Estimates only: a machine-learned model predicted what each named method would give, and no value below is a calculation or measurement. Some random noise has been added.

With the surrogate HSE06 functional, the trap binding energy (last interstitial only, all species neutral, positive if trapped) for the Pt_i defect attached to a dopant-vacancy complex of composition Sb2V in Si (Fd-3m) works out to 3.50 eV.
The predicted neutral complex binding energy for substitutional As in the first coordination shell of interstitial Hf in Si, using surrogate HSE06, is about 0.4 eV.
Using surrogate HSE06, we find that the complex binding energy (sum of the two neutral formation energies minus that of the neutral pair) for interstitial Zr paired with vanadium occupying one Ge site at nearest-neighbour distance in germanium is 1.9 eV.
Using surrogate HSE06, we find that the neutral-pair binding energy (positive when the pair is more stable than its separate neutral parts) for Pd substituting for Ge adjacent to the Mo interstitial in Ge is 1.9 eV.
We report the surrogate HSE06 cluster binding energy (isolated neutral vacancy and dopants minus the neutral cluster) for the vacancy-dopant cluster SeB3V in Ge as 2.61 eV.
For reference, the surrogate HSE06 pair dissociation energy (energy needed to split the neutral pair into isolated neutral defects) for a pair of adjacent defects in SiGe comprising the Cd-on-Si substitution and a single Au interstitial is 1.37 eV.
Evaluating the defect-defect binding energy for a pair of adjacent defects in SiGe comprising the S_Ge substitutional defect and the Hf_Ge substitutional defect (remark: all defects neutral) with surrogate HSE06 gives 0.7 eV.
For one N atom in place of a host Si atom next to a single Fe interstitial in SiGe, ordered as zinc blende (the real alloy is random), surrogate HSE06 gives the pair binding energy (energy of the isolated neutral defects minus that of the neutral pair) as 2.20 eV.
Turning to a vacancy whose nearest neighbours include three Mg in Si with an interstitial Mo atom attached, the surrogate HSE06 trapping energy (energy released when the neutral cluster binds one more neutral interstitial) amounts to 2.9 eV.
Surrogate HSE06 puts the binding energy (drop in energy from two distant neutral defects to one neutral pair) for a single Co interstitial adjacent to the B interstitial in SiGe, ordered as zinc blende (the real alloy is random) at 2.2 eV.
Our surrogate HSE06 estimate of the pair binding energy for the Au interstitial paired with substitutional Ni on the Si site at nearest-neighbour distance in SiGe, ordered as zinc blende (the real alloy is random) (remark: all defects neutral) is 1.0 eV.
For SiGe containing the Nb_i defect and vanadium at a site normally held by Si as nearest neighbours, the surrogate HSE06 pair stabilization energy (energy saved by combining two neutral defects into a neutral complex) is 2.0 eV.
When the nearest-neighbour pair of Mo at a site normally held by Ge and one Ga atom in place of a host Ge atom in Ge is treated with surrogate HSE06, the pair binding energy (neutral charge states, negative if unbound) is about -0.1 eV.
